Machine-learning estimates, not calculations

* monoclinic ZrO2 (space group P21/c), Cl on O's site next to interstitial vanadium (V, which isn't a vacancy): ML-estimated DFT-HSE06 binding energy E<sub>b</sub> (positive = bound) for Cl<sub>O</sub><sup>1+</sup> + vanadium<sub>i</sub><sup>2+</sup> ⇌ (Cl<sub>O</sub>-vanadium<sub>i</sub>)<sup>3+</sup> -0.28 eV
* rock-salt MgO, nearest-neighbour configuration of a single Be interstitial and the Fe interstitial: estimated HSE06 charge-neutral pair binding energy 0.65 eV
* w-AlN, 1NN complex of a vacant N site with a single Cl atom replacing N: ML-HSE06 binding energy (positive if they attract) (between neutral defects) 2.34 eV
* cassiterite (SnO2), 1NN complex of the Ni_Sn substitutional defect with Cl substituting for O: ML-HSE06 association energy for Cl_O(+1) + Ni_Sn(0) → Cl_O–Ni_Sn(+1) 0.97 eV
* zinc-blende GaAs, Al on Ga's site next to O on As's site: surrogate HSE06 Fermi-level-dependent binding energy at the conduction band's bottom 0.58 eV
* 4H-SiC, I on the Si sublattice paired with S at a site normally held by C at nearest-neighbour distance: ML-estimated HSE06 binding energy of the pair in charge state -1 2.25 eV
* BN (space group F-43m), C atom occupying a N site next to substitutional Ge on the B sublattice: ML-HSE06 energy released by the reaction C_N(0) + Ge_B(+1) → C_N–Ge_B(+1) 0.59 eV
* hexagonal GeO2, Ba on Ge's site next to interstitial H: ML-estimated HSE06 binding energy of the 0 complex 2.17 eV
* wurtzite ZnO, single Li interstitial adjacent to the Lu-on-Zn substitution: ML-predicted HSE06 association energy for Lu_Zn(+1) + Li_i(+1) → Lu_Zn–Li_i(+2) -0.47 eV
* monoclinic HfO2 (space group P21/c), Co at an interstitial site with interstitial Co as its nearest neighbour: ML-estimated HSE06 binding energy of the neutral pair 0.4 eV
* C (space group Fd-3m), nearest-neighbor pair of a vacant C site and Ge at a C site: ML-HSE06 neutral-state association energy 6.32 eV
* molybdenite (MoS2) (space group P63/mmc), complex of tellurium substituting for sulfur and a Zn_Mo substitution: ML-predicted HSE06 pair binding energy (Te_S(0) + Zn_Mo(-1) → Te_S–Zn_Mo(-1)) 0.57 eV
* crystalline InGaZnO4, with Ga and Zn ordered in rows, Zr at a site normally held by Zn and P at a site normally held by O side by side: ML-estimated HSE06 binding energy (Fermi level at the valence band's top) -2.46 eV
* zinc-blende SiGe, complex of fluorine at a germanium site and zinc on the germanium site, an ordered alloy: ML-HSE06 energy gain upon F_Ge(+1) + Zn_Ge(-2) → F_Ge–Zn_Ge(-1) 1.04 eV
* α-quartz SiO2, Cu_i-H_i complex: ML-HSE06 binding energy (positive if they attract) (Cu_i(-1) + H_i(-1) → Cu_i–H_i(-2)) -0.35 eV
* Hf0.5Zr0.5O2 in hafnia's polar orthorhombic form, with Hf and Zr in alternate (001) planes, vacancy on the Zr sublattice and one K atom in place of a host Zr atom side by side: ML-HSE06 pair binding energy at total charge -3 1.93 eV
* wurtzite GaN (space group P63mc), nearest-neighbour pair of the N vacancy and a single In atom replacing Ga: ML-estimated HSE06 fixed-charge binding energy (q = +2) 0.39 eV
* α-Al2O3, Re at a site normally held by Al as a nearest neighbour of an extra Cu atom between lattice sites: ML-HSE06 binding energy for Re_Al(-1) + Cu_i(-1) → Re_Al–Cu_i(-2) 1.66 eV
* diamond cubic Si, pair made of platinum on a lattice site and vanadium at an interstitial site: surrogate DFT-HSE06 E_bind (isolated defects minus complex) for Fermi level in the middle of the gap 1.24 eV
* beta-Ga2O3 (space group C2/m), complex of C on the Ga site and Ca replacing a Ga atom: ML-HSE06 charge-conserving binding energy for C_Ga(+1) + Ca_Ga(+1) → C_Ga–Ca_Ga(+2) 1.15 eV
* anatase TiO2, nearest-neighbor pair of a N atom at an interstitial site and a Ge_Ti substitution: estimated HSE06 energy lowering upon pairing, Ge_Ti(0) + N_i(+5) → Ge_Ti–N_i(+5) 0.33 eV
* zinc-blende InP (space group F-43m), W_In substitution paired with a hydrogen interstitial: ML-estimated HSE06 binding energy (positive if they attract) (Fermi level at mid-gap) 0.43 eV
* c-In2O3, complex of As substituting for In and a Hf_In substitution: surrogate HSE06 Fermi-level-dependent binding energy at the conduction band's bottom 0.25 eV